crystal  space group  case  functional  remark  result
Mg3Ga2Se6  R3, rhombohedral  -  ML-r²SCAN  -  bulk modulus B_0 36 GPa
Y2Ti5B9  Immm, orthorhombic  (015) slab  ML-BEEF-vdW, on RPBE's structures  -  adsorption energy ΔE_N calculated with the BEEF-vdW functional -2.6 eV
β-Al1.5In0.25Ga0.25O3/β-AlGaO3 on β-Al0.25In0.25Ga1.5O3(−201)  -  -  an ML model of a dielectric-dependent hybrid+SOC  this method failed a lab check  conduction band discontinuity ΔE_c (positive if higher in β-AlGaO3) -0.2 eV
ordered Ge0.5Si0.5OsS2  P1, triclinic  Br_{S}  ML-r2SCAN with HSE06 band edges  further charges may be stable  (+/0) charge transition level above the VBM 1.3 eV